Neural-network predictions for materials that may not exist

We ran ML-r2SCAN+rVV10 on a-Al0.05Ge0.32Se0.63 (remark: a learned potential made the glass) and found that its formation energy per atom (E_form) is -0.26 eV per atom.
We ran ML-r2SCAN+rVV10 on amorphous Zr86Bi14 oxynitride with 42% N (remark: a learned potential made the glass) and found that its formation energy per atom (E_form) is -2.56 eV per atom.
We ran ML-DFT (r2SCAN) on amorphous W0.54Ir0.34Pt0.12 alloy (remark: a learned potential made the glass) and found that its formation energy per atom (E_form) is 0.07 eV per atom.
We ran ML-r2SCAN+rVV10 on a-Al0.61Hf0.29Ta0.1O1.745 (remark: a learned potential made the glass) and found that its formation energy per atom (E_form) is -3.36 eV per atom.
We ran ML-r2SCAN+rVV10 on amorphous Si23H40N37 at 2.274 g/cm³ (remark: a learned potential made the glass) and found that its formation energy per atom (E_form) is -0.70 eV per atom.
We ran ML-r2SCAN+rVV10 on a-(Ta2O5)0.653(MgO)0.347 (remark: a learned potential made the glass) and found that its formation energy per atom (E_form) is -3.04 eV per atom.
We ran ML-DFT (r2SCAN) on amorphous Mo0.73Si0.27 alloy (remark: a learned potential made the glass) and found that its formation energy per atom (E_form) is -0.02 eV per atom.
When amorphous W0.68Co0.06Nb0.05B0.21 alloy is calculated with ML-DFT (r2SCAN) (remark: a learned potential made the glass), the formation energy per atom (E_form) is 0.16 eV per atom.